Machine-learning estimates, not calculations

c-Si, extra Cr atom between lattice sites next to Be at a site normally held by Si by surrogate HSE06 → binding energy evaluated at the valence band's top 1.59 eV
diamond-cubic Ge in Fd-3m, Al_Ge substitutional defect with In on the Ge sublattice as its nearest neighbour by ML-predicted HSE06 → neutral binding energy -0.12 eV
Al2O3, substitutional Te on the O sublattice diffusing with a O vacancy [0], corundum by ML-HSE06 → long-range migration barrier 5.11 eV
zinc-blende GaAs, nearest-neighbor pair of a chromium interstitial and sodium at a gallium site by surrogate HSE06 → binding energy when E_F lies at the valence band's top 1.2 eV
HfO2 in Pca21, Ti substituting for Hf and an extra H atom between lattice sites on neighbouring sites by ML-predicted HSE06 → binding energy (positive if they attract) (Ti_Hf(+1) + H_i(+1) → Ti_Hf–H_i(+2)) 0.15 eV
rhombohedral LaAlO3, complex of In on the La site and a N atom occupying an O site by surrogate HSE06 (remark: shallow levels aren't counted) → transition level above valence band (0/-1) 1.95 eV
Cu2O in Pn-3m, vanadium migration by the interstitial mechanism, cuprite, charge +4 by ML-estimated r2SCAN → migration barrier 0.83 eV
β-Ga2O3, Si on Ga's site next to interstitial Li by ML-HSE06 → Fermi-level-dependent binding energy at the host's own trapped hole's level -0.36 eV
4H-SiC, fluorine replacing a carbon atom next to tin at a carbon site by ML-HSE06 (remark: shallow levels aren't counted) → transition level above valence band (+3/+1) 0.8 eV
bulk 2H-MoS2, complex of a Ta_Mo substitution and Zr on the Mo site by ML-HSE06 → binding energy (positive if they attract) (Fermi level at the conduction band's bottom) -0.97 eV
bixbyite Sc2O3, N_O-S_O pair by surrogate HSE06 (remark: shallow levels aren't counted) → CBM-referenced depth of ε(+1/-1) 2.8 eV
zinc-blende ZnSe, hafnium at a zinc site next to a missing selenium atom by estimated HSE06 → pair binding energy (Hf_Zn(+2) + v_Se(+2) → Hf_Zn–v_Se(+4)) -1.5 eV
monoclinic ZrO2, substitutional Sr on the Zr site with a single O interstitial as its nearest neighbour by surrogate HSE06 → fixed-charge binding energy (q = -2) 0.62 eV
zinc-blende AlAs in F-43m, Lu_Al-Se_As pair by ML-predicted HSE06 → equilibrium binding energy at the valence band's top 0.21 eV
litharge-type SnO, Ga_Sn-Zr_Sn pair by surrogate HSE06 (remark: shallow levels aren't counted) → transition level above valence band (+1/0) 0.15 eV
wurtzite GaN, 1NN complex of the Ga vacancy with substitutional Nb on the Ga site by ML-HSE06 → pair binding energy at total charge +2 0.88 eV